{"formula": "C8H13NO3S", "sg": "#2", "xc": "ML-r2SCAN+rVV10", "mean electron effective mass [m_e]": 6.0}
{"formula": "KPdCl3", "sg": "C2/m", "xc": "ML-r2SCAN+rVV10", "mean electron effective mass [m_e]": 1.34}
{"formula": "Mo2Re3O2N8H5", "sg": "#8", "case": "carriers: electrons", "xc": "ML-HSE06 with spin-orbit coupling where it matters, over all directions", "mean electron effective mass [m_e]": 0.60}
{"formula": "NdGdAlGaH12", "sg": "C2/c", "xc": "ML-r2SCAN meta-GGA", "mean electron effective mass [m_e]": 1.06}